Learned estimates of DFT results for known or invented materials.

BaMgSc₂PtAu₄ (P1̄, No. 2) | ML-r²SCAN | mean imaginary part of the interband dielectric function from 800 to 2500 nm: 37
La2Ru2Ge (P4/mmm) | ML-r²SCAN | mean imaginary part of the interband dielectric function from 800 to 2500 nm: 37
YZrZn3 (Cmcm) | ML-r²SCAN | mean imaginary part of the interband dielectric function from 800 to 2500 nm: 34
Nb-Pt-Ga compound Nb₈Pt₂Ga (Pmmn, No. 59) | ML-r²SCAN | mean imaginary part of the interband dielectric function from 800 to 2500 nm: 66
Y-Zr-Ir-Ru compound YZr₅Ir₆Ru₂ (P4/mmm, No. 123) | ML-r²SCAN | mean imaginary part of the interband dielectric function from 800 to 2500 nm: 38
CaAg2Ni3 (Immm) | ML-r²SCAN | mean imaginary part of the interband dielectric function from 800 to 2500 nm: 37
YRu2Al10 (Cmcm) | ML-r²SCAN | mean imaginary part of the interband dielectric function from 800 to 2500 nm: 33
Yb-Cu-Bi compound YbCuBi (F4̄3m, No. 216) | ML-r2SCAN+rVV10 | mean imaginary part of the interband dielectric function from 800 to 2500 nm: 14
Tb-Hf-Zn compound Tb₄HfZn₁₅ (R3̄m, No. 166) | ML-r²SCAN | mean imaginary part of the interband dielectric function from 800 to 2500 nm: 48
Zn₁₂Cu₈Ni₃Ir₁₂Rh (P4/nmm, No. 129) | ML-r²SCAN | mean imaginary part of the interband dielectric function from 800 to 2500 nm: 44
gallium gold iodide Ga₄Au₂I (I4̄m2, No. 119) | ML-r²SCAN | mean imaginary part of the interband dielectric function from 800 to 2500 nm: 41
Au-Fe compound AuFe₂ (P3̄1m, No. 162) | ML-r²SCAN | mean imaginary part of the interband dielectric function from 800 to 2500 nm: 32
Hf-Nb-Mo compound HfNbMo₁₄ (Cmmm, No. 65) | ML-r²SCAN | mean imaginary part of the interband dielectric function from 800 to 2500 nm: 36
titanium niobium arsenide TiNb₅As₂ (P4̄m2, No. 115) | ML-r²SCAN | mean imaginary part of the interband dielectric function from 800 to 2500 nm: 51
Sr-Mg-Al-Cu compound SrMg₈Al₄Cu₆ (I4/mmm, No. 139) | ML-r²SCAN | mean imaginary part of the interband dielectric function from 800 to 2500 nm: 58
NdIr3B2 (P6/mmm) | ML-r²SCAN | mean imaginary part of the interband dielectric function from 800 to 2500 nm: 27
Ca-La-Al-Ni compound Ca₃La₃Al₁₀Ni₂ (R3m, No. 160) | ML-r²SCAN | mean imaginary part of the interband dielectric function from 800 to 2500 nm: 41
Nd-Ir-Rh compound Nd₈Ir₃Rh (P4̄m2, No. 115) | ML-r²SCAN | mean imaginary part of the interband dielectric function from 800 to 2500 nm: 39
Zn-Ga-Ni-Ag compound Zn₅Ga₁₀Ni₈Ag (Im3̄m, No. 229) | ML-r²SCAN | mean imaginary part of the interband dielectric function from 800 to 2500 nm: 37
Ca3Sn2Pd2Au5 (Pm) | ML-r²SCAN | mean imaginary part of the interband dielectric function from 800 to 2500 nm: 40
molybdenum hafnium silicide MoHfSi₄ (R3, No. 146) | ML-r²SCAN | mean imaginary part of the interband dielectric function from 800 to 2500 nm: 22
La12CuGe2N5 (P4/mmm) | ML-r²SCAN | mean imaginary part of the interband dielectric function from 800 to 2500 nm: 27
Mn2Pd3Pb (Pmmm) | ML-r²SCAN | mean imaginary part of the interband dielectric function from 800 to 2500 nm: 40
strontium calcium tin arsenide SrCaSn₂As₂ (P4mm, No. 99) | ML-r2SCAN+rVV10 | mean imaginary part of the interband dielectric function from 800 to 2500 nm: 6
Zr₅C₄B (R3̄m, No. 166) | ML-r²SCAN | mean imaginary part of the interband dielectric function from 800 to 2500 nm: 29
HfSc₆SiN₅ (Immm, No. 71) | ML-r²SCAN | mean imaginary part of the interband dielectric function from 800 to 2500 nm: 24
Pd-Rh-Bi compound Pd₅Rh₂Bi (I4/mmm, No. 139) | ML-r²SCAN | mean imaginary part of the interband dielectric function from 800 to 2500 nm: 65
niobium aluminum palladium silicide Nb₂AlPd₄Si₄ (Pm, No. 6) | ML-r²SCAN | mean imaginary part of the interband dielectric function from 800 to 2500 nm: 29
Sc6NiZn2 (P-62m) | ML-r²SCAN | mean imaginary part of the interband dielectric function from 800 to 2500 nm: 33
La-Zn-Al-Sn compound La₂Zn₃Al₄Sn (P4̄m2, No. 115) | ML-r²SCAN | mean imaginary part of the interband dielectric function from 800 to 2500 nm: 44
Ba8Ga2Sn (C2/m) | ML-r²SCAN | mean imaginary part of the interband dielectric function from 800 to 2500 nm: 21
Yb₂Mg₃Cd₃SbN (C2/m, No. 12) | ML-r²SCAN | mean imaginary part of the interband dielectric function from 800 to 2500 nm: 27